Mn3Fe3Au4 [R-3m] by ML-r²SCAN => incompressibility 133 GPa
Hf2 O9 Pd10 Zn2 [P222$_1$] by ML-r²SCAN => incompressibility 167 GPa
I1 O6 Rb1 Sn1 [P-1] by ML-r²SCAN => incompressibility 49.0 GPa
Ag1 Bi2 O8 Te1 [C2/m] by ML-r²SCAN => incompressibility 115 GPa
Li1 Ni3 Si2 Sn2 [Pbcm] by ML-r²SCAN => incompressibility 111 GPa
Ce1 N6 Nb3 Th2 [Amm2] by ML-GGA-PBEsol => incompressibility 234 GPa
As7 Li1 Si4 Zn2 [P2$_1$] by ML-DFT-LDA => incompressibility 71 GPa
lithium tellurate [P2$_1$/c] by ML-r2SCAN+rVV10 => incompressibility 85 GPa
Np1 O6 Pt1 Rb2 [I4/mmm] by ML-r²SCAN => incompressibility 106 GPa
Al1 Ho1 O4 Zn1 [Imma] by ML-r2SCAN+U => incompressibility 170 GPa
C16H10CdN6S2 [P-1] by ML-r2SCAN+rVV10 => incompressibility 15.2 GPa
Sb1 Si2 Y5 [I4/mcm] by ML-r²SCAN => incompressibility 68 GPa